Estimates, from a fitted model

Columns: ML-estimated Debye temperature [K]; ML-estimated melting point [kelvins]; ML-estimated highest Γ-point phonon frequency [meV]; ML-estimated compression modulus [GPa]; ML-estimated linear thermal expansion coefficient [ppm/K]
SrGeP: 301 1400 45.5 51 13.2
NbGaPt2: 182 1700 24.5 202 11.6
O7SeCl2: 194 270 142 11.8 42.1
GaGePt3: 223 1200 33.3 187 11.2
HfIrGe: 288 2300 31.8 199 9.1
HfGaPt: 280 1900 27.8 183 9.6
Ce2Mo5: 245 1700 35.4 142 7.1
Mn0.2CoNi0.8Ge: 355 1200 40.2 169 13.0
YbCd2P2: 261 1300 32.7 67 12.6
F2: 157 78 137 4.01 44.1
SiSb3: 214 780 39.1 39.8 12.7
Ba3Ge2: 166 1300 22.6 27.6 17.4
CaSbS (P63/mmc): 259 1400 36.0 43.3 14.6
Mn0.94Ni0.06AsS3: 253 910 51.1 30.8 14.5
B2Ir: 423 1800 104 311 6.9
YbH3AlN3: 468 1300 310 77 10.4
Li4As6Au7: 180 920 39.4 66 19.7
EuTeSe: 185 1500 22.1 47.7 15.6
Dy26Mg9Ru8: 205 1100 29.7 60 11.9
BaSn12Pt4: 191 1100 21.7 88 13.7
Lu0.9Sc0.1Rh2: 286 2000 33.2 174 10.3
LuPdBi2: 156 1200 18.1 81 15.0
Sr7Se3: 195 1500 18.1 29.3 23.2
MgNi0.03Pd1.22Sb (F-43m): 278 1300 30.1 90 15.4